Machine-learning estimates, not calculations

A H atom at an interstitial site beside As in place of one O atom in hexagonal La2O3 [P-3m1] was studied in ML-predicted HSE06 (remark: shallow levels aren't counted), where its +6/+4 level below the conduction band minimum equals 3.76 eV.
Within ML-estimated HSE06, a nearest-neighbor pair of tin at a gallium site and substitutional silicon on the zinc sublattice in InGaZnO4 [P2/m] (an ordered alloy) (remark: shallow levels aren't counted) is found to have a charge transition level (+3/+1) below the conduction band minimum of 0.04 eV.
Within surrogate HSE06, Li at a Sc site paired with a Mg_Sc substitution in bixbyite Sc2O3 (remark: shallow levels aren't counted) is found to have a CBM-referenced depth of ε(-1/-3) of 4.02 eV.
Within estimated HSE06, I substituting for S adjacent to substitutional Na on the Mo site in 2H-MoS2 [P63/mmc] (remark: shallow levels aren't counted) is found to have a 0/-1 transition level relative to the CBM (downward) of 1.06 eV.
K on Zr's site next to interstitial H in HfZrO4 [Pc] (an ordered alloy) was studied in surrogate HSE06 (remark: shallow levels aren't counted), where its +1/0 transition level relative to the CBM (downward) equals 4.67 eV.
A single I atom replacing O adjacent to a single N atom replacing O in monoclinic ZrO2 was studied in surrogate HSE06 (remark: shallow levels aren't counted), where its CBM-referenced depth of ε(+2/0) equals 3.25 eV.
Within ML-predicted HSE06, the nearest-neighbour pair of the C_N substitutional defect and a single Li interstitial in beta-Si3N4 [P63/m] (remark: shallow levels aren't counted) is found to have a distance of the +1/0 level below the conduction band of 4.73 eV.
Within ML-HSE06, Re on the Si sublattice immediately neighbouring interstitial Li in α-quartz SiO2 [P3221] (remark: shallow levels aren't counted) is found to have a -1/-2 transition level relative to the CBM (downward) of 0.19 eV.
Within estimated HSE06, the V_O defect adjacent to Cl at a site normally held by O in wurtzite BeO (remark: shallow levels aren't counted) is found to have a charge transition level (0/-1) below the conduction band minimum of 2.37 eV.
Within ML-HSE06, the Mn_Ga-Te_N complex in wurtzite GaN [P63mc] (remark: shallow levels aren't counted) is found to have a CBM-referenced depth of ε(+2/+1) of 2.7 eV.
Within ML-estimated HSE06, one P atom in place of a host O atom and a single Ga atom replacing Sn side by side in rutile SnO2 (remark: shallow levels aren't counted) is found to have a distance of the +5/+4 level below the conduction band of 2.53 eV.
Within ML-predicted HSE06, Be on the Hf sublattice with one Co atom in an interstitial position as its nearest neighbour in polar orthorhombic HfO2 [Pca21] (remark: shallow levels aren't counted) is found to have a 0/-1 level below the conduction band minimum of 2.57 eV.